Surrogate-model predictions

formula, method, remark, W_sep [J/m^2]
P-3m1 AgScSe₂(10-12) with a P-6m2 WN(10-12) overlayer, estimated r²SCAN+rVV10, this method failed a lab check: work of separation, 2.1
Cmcm Ca₃VN₃(010) with a Fm-3m Al(111) overlayer, estimated r²SCAN+rVV10, this method failed a lab check: work of separation, 1.2
Pnma PdGe(011) with a Pm-3m YAg(100) overlayer, estimated r²SCAN+rVV10, -, 3.1
Cmcm HfSi2(021) on Pnma PdSi(011), estimated r²SCAN+rVV10, -, 2.1
Fddd RuGa₂(010) with a P4/mmm FePt(100) overlayer, estimated r²SCAN+rVV10, this method failed a lab check: work of separation, 3.4
P4/mmm FePt(100) with a Fddd TiSi₂(111) overlayer, estimated r²SCAN+rVV10, -, 3.9
P6₃/mmc Nb₂GaC(0001) with a P-62m Pd₂Si(11-21) overlayer, estimated r²SCAN+rVV10, -, 4.2
Fddd SrN₆(011) with a Fm-3m PbS(110) overlayer, estimated r²SCAN+rVV10, -, 0.5
Pm-3n Mo₃Ga(110) with a Pm-3m LaMg(110) overlayer, estimated r²SCAN+rVV10, -, 3
Fm-3m La(111) on Pm-3n Nb3Au(111), estimated r²SCAN+rVV10, -, 3
Pm-3m SrZrO₃(100) with a Pm-3m TbHg(100) overlayer, estimated r²SCAN+rVV10, this method failed a lab check: work of separation, 1.7
I4₁/amd YSi₂(103) with a Pm-3m YMg(111) overlayer, estimated r²SCAN+rVV10, -, 2.5
P-62m CaP(10-10) on Fm-3m MnS(100), estimated r²SCAN+rVV10, -, 1.1
Fm-3m RbH(110) with a P6₃/mmc MnSb(10-10) overlayer, estimated r²SCAN+rVV10, this method failed a lab check: work of separation, 0.8
P4/nmm InBi(102) with a Fm-3m Pt(100) overlayer, estimated r²SCAN+rVV10, -, 2.8
I41md NbAs(101) on P63mc InN(0001)B, estimated r²SCAN+rVV10, this method failed a lab check: work of separation, 2.6